A fitted model's guesses for known or invented materials (not first-principles results).

We ran ML-r²SCAN on CaAlON (P4/mmm, #123) and found that its hole mass is 0.63 m0.
We ran ML-r²SCAN on CeMgSO6 (P-31c, #163) and found that its hole mass is 2.97 m0.
When C29Na32Br4O4 (I-4, #82) is calculated with ML-r2SCAN+rVV10, the hole mass is 9.0 m0.
We ran ML-r²SCAN on Pb3Y4F18 (P-421c, #114) and found that its hole mass is 7.2 m0.
When Ba2ZrVO6 (I4/mmm, #139) is calculated with ML-r2SCAN+U, the hole mass is 4.7 m0.
We ran ML-r2SCAN+rVV10 on K8Pb3HgCl16 (C2/m, #12) and found that its hole mass is 3.9 m0.
We ran ML-r2SCAN+U+rVV10 on KTlMnO4 (P21/m, #11) and found that its hole mass is 4.3 m0.
We ran ML-r²SCAN on CuPtO2 (Pmna, #53) and found that its hole mass is 1.62 m0.
We ran ML-r²SCAN on RaCuO2 (Cmcm) and found that its hole mass is 1.89 m0.
When RbBiMo2O8 (Pnma) is calculated with ML-r²SCAN, the hole mass is 4.0 m0.
We ran ML-r2SCAN+rVV10 on C2H4CuN8O2 (P-1, #2) and found that its hole mass is 9.7 m0.
When In8Se4S7O (P4/mmm, #123) is calculated with ML-r2SCAN+rVV10, the hole mass is 1.34 m0.
When C15H14INO (P21) is calculated with ML-r2SCAN+rVV10, the hole mass is 7.7 m0.
When Sr2SnSe5 (P21212, #18) is calculated with ML-r²SCAN, the hole mass is 1.90 m0.
When Cs2RbInF6 (Fm-3m, #225) is calculated with ML-r²SCAN, the hole mass is 6.9 m0.
When Cu3TaTe3S (R3m, #160) is calculated with ML-r2SCAN+rVV10, the hole mass is 0.51 m0.